Estimated by a model fitted to DFT

When F-43m GaN(100) on P-4m2 InGaSb2(100) [zincblende (110)] is calculated with estimated r2SCAN+rVV10, the work of separation is 2.1 J/m².
We ran estimated r2SCAN+rVV10 on the hexagonal NiSb(10$\bar{1}$0)/orthorhombic ScGe(001) interface and found that its work of separation is 1.5 J/m².
When Fm-3m Ag(110) on P63/mmc Cd(10-10) is calculated with estimated r2SCAN+rVV10, the work of separation is 1.9 J/m².
When the hexagonal MgMoN$_{2}$(10$\bar{1}$0)/tetragonal YPO$_{4}$(100) interface is calculated with estimated r2SCAN+rVV10, the work of separation is 0.9 J/m².
When the trigonal TiTe$_{2}$(0001)/hexagonal TaS$_{2}$(0001) interface is calculated with estimated r2SCAN+rVV10, the work of separation is 0.3 J/m².
We ran estimated r2SCAN+rVV10 on tetragonal BaTiO3 (110) covered by LiCoO2 (10-14) and found that its work of separation is 1.2 J/m².
When the orthorhombic SrRuO$_{3}$(010)/cubic SrPo(100) interface is calculated with estimated r2SCAN+rVV10 (remark: this method failed a lab check: work of separation), the work of separation is 1.2 J/m².
We ran estimated r2SCAN+rVV10 on the cubic NiMnSb(111)/monoclinic InTaO$_{4}$(010) interface (remark: this method failed a lab check: work of separation) and found that its work of separation is 2 J/m².
When the cubic YbHg(110)/cubic Po(100) interface is calculated with estimated r2SCAN+rVV10, the work of separation is 1.5 J/m².
When the hexagonal Zr$_{2}$InN(0001)/cubic HgF$_{2}$(111) interface is calculated with estimated r2SCAN+rVV10 (remark: this method failed a lab check: work of separation), the work of separation is 6.4 J/m².
We ran estimated r2SCAN+rVV10 on the cubic BeSe(100)/rhombohedral LaAlO$_{3}$(10$\bar{1}$4) interface and found that its work of separation is 1.4 J/m².
We ran estimated r2SCAN+rVV10 on the cubic Fe(100)/orthorhombic Pd$_{2}$B(101) interface and found that its work of separation is 4 J/m².
We ran estimated r2SCAN+rVV10 on I4/mmm MoSi2(110) on P63/mmc Zr3Al3C5(0001) and found that its work of separation is 2.8 J/m².
When the orthorhombic FeB(110)/orthorhombic NiB(110) interface is calculated with estimated r2SCAN+rVV10, the work of separation is 4.3 J/m².
We ran estimated r2SCAN+rVV10 on the orthorhombic Zr$_{3}$AlN(001)/cubic ScPd$_{3}$(111) interface and found that its work of separation is 3.4 J/m².
We ran estimated r2SCAN+rVV10 on Fm-3m Au(100) on P213 RhSi(100) and found that its work of separation is 2.5 J/m².
When the orthorhombic Cu$_{2}$SnTe$_{3}$(121)/hexagonal Be(10$\bar{1}$0) interface is calculated with estimated r2SCAN+rVV10, the work of separation is 1 J/m².
We ran estimated r2SCAN+rVV10 on Pm-3n W(110) on Pnma Ni2Si(001) and found that its work of separation is 5.6 J/m².
We ran estimated r2SCAN+rVV10 on P63/mmc Ti(10-10) on P63mc BeO(10-10) (remark: this method failed a lab check: work of separation) and found that its work of separation is 1.7 J/m².
We ran estimated r2SCAN+rVV10 on the cubic Ni(110)/tetragonal Ta$_{2}$Ni(110) interface and found that its work of separation is 5.4 J/m².
We ran estimated r2SCAN+rVV10 on the tetragonal MnAl(001)/orthorhombic YSi(001) interface and found that its work of separation is 2.6 J/m².
We ran estimated r2SCAN+rVV10 on the tetragonal Ti$_{5}$Se$_{4}$(100)/orthorhombic SiSe$_{2}$(110) interface (remark: this method failed a lab check: work of separation) and found that its work of separation is 0.3 J/m².
When the hexagonal MoC(10$\bar{1}$1)/cubic Pd(100) interface is calculated with estimated r2SCAN+rVV10, the work of separation is 4.4 J/m².
When the tetragonal Sn(110)/tetragonal In(110) interface is calculated with estimated r2SCAN+rVV10, the work of separation is 1.1 J/m².